Formula  Method  Remark  Material density [g/cc]
amorphous As55Ge26Si19 oxide  ML-r²SCAN+rVV10  a learned potential made the glass  3.66
non-crystalline Pb0.53Nb0.47O1.7  ML-r²SCAN+rVV10  a learned potential made the glass  6.54